Estimates, from a fitted model

IrI3 (room temperature) — ML-estimated longitudinal acoustic velocity: 2.78 km/s